Approximate values from a learned model for known or invented materials

* BL LaSe3: ML-r²SCAN+rVV10 (remark: this method failed a lab check) work of adhesion 0.343 J m⁻²
* V3W5Cu2 (space group P-1, no. 2): ML-DFT (r2SCAN) predicted energy band gap 0.00 eV
* amorphous Si68Mg18Sc14 oxide: ML-DFT (r2SCAN) (remark: a learned potential made the glass) formation energy -3.01 eV/atom
* GaSb0.5P0.5/Ga0.6875Al0.3125As heterojunction on a (001) In0.25Al0.75As substrate: ML-HSE06 with spin–orbit coupling (remark: this method failed a lab check) conduction-band edge of the second layer above that of the first layer -0.26 eV
* ZnBeIn4S8 (space group F-43m, no. 216), one beryllium and one zinc atom with their lattice sites swapped, charge: 0: ML-DFT (r2SCAN) site-exchange energy for two neighboring atoms -0.02 eV
* MgMn4Cd8 (space group I4/mmm, no. 139), (110) facet: ML-DFT (r2SCAN) workfunction 4.05 eV
* Tl2PuO2Br4 (space group C2/m): ML-r²SCAN+rVV10 valence-band hole effective mass 1.62 mₑ
* Al4GeO8 (space group C2/m, no. 12): ML-GW (G0W0@r²SCAN) predicted energy band gap 7.35 eV
* CaGe(TeO4)3 (space group R3c, no. 161): ML-DFT (r2SCAN) static k value 10.8
* amorphous SiN0.52O1.22/GaN heterojunction: ML-r²SCAN with hybrid band edges (remark: a learned potential made the glass; this method failed a lab check) electron tunneling barrier 3.37 eV
* P21/c XeF4(10-2) on Pna21 BiInO3(100): ML-r²SCAN+rVV10 with HSE06 band edges valence-band edge of the film above that of the substrate -1.51 eV
* Ca2MgSi6O15 (space group P-1, no. 2): ML-r²SCAN+U modulus of elasticity in shear 52 GPa